The numbers that follow are not calculations or measurements: all are machine-learned estimates of what the specified method would give. Some random noise has been added.

Density functional theory with ML-predicted r2SCAN puts the segregation energy (dopant energy at the best interface site minus that inside the semiconductor) for Al occupying one Si site where SrSi meets Si(110) (remark: an idealized interface) at -1.8 eV.
In this work, the neutral-interstitial binding energy for a vacancy whose nearest neighbours include two Bi in diamond cubic Si (Fd-3m) after capturing an extra Ta atom between lattice sites at the ML-predicted HSE06 level is about 2.2 eV.
Applied to the Cl–Cu complex (Cl_O–Cuᵢ) in θ-alumina (C2/m), ML-predicted HSE06 gives the binding energy (neutral defects, energy cost of separating the pair) as -0.8 eV.
When interstitial vanadium at the Si(111) face beneath a layer of Mg₂La (remark: an idealized interface) is treated with ML-predicted r2SCAN, the interfacial segregation energy (energy at the preferred interface site, taking the semiconductor interior as zero) is -1.84 eV.
Evaluating the interfacial dopant segregation energy for the Li interstitial at the buried interface of Bi-covered Ge(111) (remark: an idealized interface) with ML-predicted r2SCAN gives -0.4 eV.
For a single S atom replacing Si where CuTe meets Si(001) (remark: an idealized interface), the bulk-to-interface transfer energy (dopant energy at the best interface site minus that in the semiconductor) expected from ML-predicted r2SCAN is -1.2 eV.
Going by ML-predicted r2SCAN, the relaxed film-substrate work of separation for RuAl(110) in contact with baddeleyite-type ZrO₂(111) across an interface containing Mg at 0.62 monolayer coverage (remark: not checked against measurements) should be 1.4 J/m².
For the Ti₅Si₃/Ge(001) interface with an interstitial Pt atom (remark: an idealized interface), ML-predicted r2SCAN gives the interfacial dopant segregation energy as -2.88 eV.
Applied to Be_Ge–Sr_Ge in zinc blende SiGe (ordered alloy), ML-predicted HSE06 gives the E_bind (neutral defects, positive if bound) as about 1.01 eV.
For the Eb (positive if bound) for neutral defects for Ge on Ga's site next to Sc on Ga's site in zinc-blende GaAs (F-43m), the ML-predicted HSE06 value is 0.41 eV.
The ML-predicted r2SCAN prediction for the segregation energy (dopant energy at the best interface site minus that inside the semiconductor) of substitutional Si where Zr₂Si meets Ge(001) (remark: an idealized interface) is -0.1 eV.
In ML-predicted HSE06, the binding energy (positive if they attract) (between neutral defects) associated with Sr on Ge's site next to interstitial Co in zinc-blende SiGe (F-43m, an ordered alloy) is 2.77 eV.
The relaxed interfacial work of separation for an overlayer of W(110) on Hf-terminated HfB₂(0001) with O at 1/2 monolayer coverage at the buried interface (remark: this method has passed no lab check, and failed one on pairs that react), according to ML-predicted r2SCAN+rVV10, is about 2.6 J/m².
Entry for the Na-Hf pair (Na_Ga–Hf_i) in monoclinic gallium sesquioxide: ML-predicted HSE06 binding energy of the complex (isolated defects minus complex) for neutral pair from neutral constituents = about 7.4 eV.
The ML-predicted r2SCAN+rVV10 result for the relaxed separation energy per unit area of an overlayer of Ni(111) on ZrN(110) with 1.1e15 atoms/cm² of F at the buried interface (remark: this method has passed no lab check, and failed one on pairs that react) is 0.56 J/m².
The ML-predicted HSE06 binding energy (positive if they attract) (between neutral defects) for As on Ge's site next to Mg on Ge's site in diamond-cubic Ge (Fd-3m) is about 2.0 eV.
The interface segregation energy (referenced to the dopant inside the semiconductor, negative if the best interface site attracts it) obtained with ML-predicted r2SCAN for the Ag interstitial at an interface site in the NiB/Si(001) stack (remark: an idealized interface) is -2.5 eV.
